Within ML-hybrid DFT (HSE06), NaSi2N3 (P31) is found to have an optical dielectric constant of 3.85.
InBiSe5S (P-1) was studied in ML-r2SCAN and r2SCAN+rVV10, where its optical dielectric constant equals 10.1.
Within ML-DFT (r2SCAN), RbInCr2O8 (C2/m) is found to have an electronic contribution to the dielectric constant from r2SCAN of 3.14.
Tl2Fe2AgSb2F18 (R-3) was studied in ML-r2SCAN+U and HSE06, where its optical dielectric constant equals 2.50.
RbNiScCl6 (P312) was studied in ML-hybrid DFT (HSE06), where its optical dielectric constant equals 2.79.
Within ML-r2SCAN and r2SCAN+rVV10, In2TeS4 (I4/m) is found to have an optical dielectric constant of 7.22.
inverse spinel nickel gallium oxide (Imma) was studied in ML-DFT (r2SCAN), where its optical dielectric constant equals 4.31.
Within ML-r2SCAN and HSE06, Ba2NaF8 (C2/m) is found to have an optical dielectric constant of 2.50.